Mo4Bi2LiRbO16 [No. 15], T = 300 K by ML-r2SCAN meta-GGA → κ_lat without phonon-isotope scattering 0.96 W m⁻¹ K⁻¹
AlHf3Te3(001) slab [No. 11] by ML-r2SCAN meta-GGA → surface energy per unit area 0.17 J m⁻²
Ta(110)–Sc2Si2O7(110) (thortveitite type) interface by ML-r2SCAN+rVV10 (remark: this method failed a lab check) → ideal work of separation 1.62 J m⁻²
In0.0625Ga0.9375Sb/In0.3125Al0.375Ga0.3125As0.5Sb0.5 on InAs(001) by ML-HSE06 + spin-orbit coupling (remark: this method failed a lab check) → electron barrier from In0.0625Ga0.9375Sb into In0.3125Al0.375Ga0.3125As0.5Sb0.5 -0.10 eV
AgIr5S8 [F-43m] by ML-r2SCAN+rVV10 → E_form -0.35 eV atom⁻¹
NaNbIr3PtRh3 [P-6], (0001) surface by an ML model of the study of adsorption in HSE06 (starting from r2SCAN's structures) → E_ads(O) from HSE06 1.24 eV
IrCoFeMg [No. 63] by ML-r2SCAN meta-GGA → plasma frequency 4.40 eV
Ti2Au2Lu [No. 139] by ML-r2SCAN meta-GGA → incompressibility 124 GPa
Ti2O3(0001) (R-3c) on an AgCoO2(0001) (P6_3/mmc) substrate by ML-r2SCAN+rVV10 with HSE06 band edges (remark: this method failed a lab check) → electron Schottky barrier 1.28 eV
Ag2SO4(011) (Fddd) on top of WS2(0001) (P6_3/mmc) by ML-r2SCAN+rVV10 (remark: this method failed a lab check) → ideal work of separation 0.46 J m⁻²
HfTiRu4As2 [R-3m] by ML-r2SCAN meta-GGA → shear modulus 76 GPa
BaTixGe1−xO3 (x = 0.75)/KxAg1−xTaO3 (x = 0.5) heterojunction (substrate: BaTi0.25Ge0.75O3(001)) by an ML model of a dielectric-dependent hybrid + spin-orbit coupling (remark: this method failed a lab check) → hole barrier from BaTi0.75Ge0.25O3 into K0.5Ag0.5TaO3 -0.02 eV